Machine-learning estimates, not calculations

B on Al's site next to Sb on Al's site in θ-Al2O3 (C2/m) was studied in ML-HSE06, where its binding energy associated with B_Al(0) + Sb_Al(+2) → B_Al–Sb_Al(+2) equals 0.33 eV.
Within ML-HSE06, interstitial Li next to interstitial O in bixbyite In2O3 (remark: shallow levels aren't counted) is found to have a +1/-1 ionization level above the VBM of 1.98 eV.
Within ML-predicted HSE06, a nearest-neighbor pair of Ti on the Zn site and Mg at a Zn site in wurtzite ZnO (remark: shallow levels aren't counted) is found to have a ε(+2/+1) − E_V of 2.31 eV.
Within estimated HSE06, a Ga_Si substitution next to a Ge_Si substitution in 3C-SiC is found to have a pair binding energy for a Fermi level at the conduction band's bottom of -0.09 eV.
Within ML-predicted HSE06, the nearest-neighbour configuration of one Na atom in an interstitial position and Si substituting for C in C (Fd-3m) is found to have a Fermi-level-dependent binding energy at mid-gap of -0.18 eV.
Within surrogate HSE06, a single Mg atom replacing Si adjacent to substitutional Sb on the Si site in α-quartz SiO2 is found to have a binding energy associated with Mg_Si(+1) + Sb_Si(+1) → Mg_Si–Sb_Si(+2) of 0.26 eV.
Within surrogate HSE06, the Zr_Hf-Be_i pair in monoclinic HfO2 is found to have a complex binding energy for total charge -1 of 0.24 eV.
Ag on Zr's site next to interstitial Be in monoclinic ZrO2 (P21/c) was studied in surrogate HSE06 (remark: shallow levels aren't counted), where its +1/0 ionization level above the VBM equals 1.16 eV.